Crystal & Space group & System & Functional & Remark & Result \\
\hline
La$_5$ScN$_3$ & Imma & - & ML-DFT-r2SCAN & - & rigidity modulus 27 GPa \\
F-43m GaSb(110) on R-3m RbTbS2(0001) & - & - & ML-r2SCAN+rVV10 with HSE06 band edges & 4f levels left out & VBO (GaSb − RbTbS$_2$) -0.2 eV \\
a-Hf$_{0.6}$Y$_{0.22}$Al$_{0.18}$O$_{0.7}$N$_{0.73}$ & - & - & ML-r2SCAN with HSE06's shift & a learned potential made the glass; this method failed a lab check & predicted optical band gap (Tauc) 3.4 eV \\
a-(In$_2$O$_3$)$_{0.654}$(Ga$_2$O$_3$)$_{0.215}$(HfO$_2$)$_{0.131}$ & - & - & ML-DFT-r2SCAN & a learned potential made the glass & static k value 16 \\
W$_2$Nb$_3$Ti$_2$Ta$_2$ & Pnnn & - & ML-DFT-r2SCAN & - & predicted band-gap energy 0.0 eV \\
AgRb$_2$FrF$_6$ & C2 & - & ML-DFT-r2SCAN & - & CBM effective mass 11 m₀ \\
ZnGeP2 & I-42d & (110) surface & ML-r2SCAN+rVV10 & - & E$_{vac}$ − E$_{VBM}$ 5.6 eV \\
Mn5Ni3 & I4/mcm & neutral Ni vacancy, Ni-rich & ML-DFT-r2SCAN & - & E$_f$ 1.7 eV \\
AuMg$_2$NaS$_4$ & Pnma & - & ML-DFT-r2SCAN & - & predicted band-gap energy 1.4 eV \\
a-B$_{66}$Si$_{16}$H$_9$N$_9$ (2.156 g/cm3) & - & - & ML-r2SCAN+rVV10 & a learned potential made the glass & energy of formation 0.1 eV/atom \\
solid solution of iridium in titanium at a temperature of 400 K & - & - & ML-DFT-r2SCAN & - & grain boundary segregation free energy -0.5 eV \\
ZrRb$_2$Br$_6$ & Fm$\bar{3}$m & - & ML-DFT-HSE06 & - & predicted band-gap energy 3.8 eV \\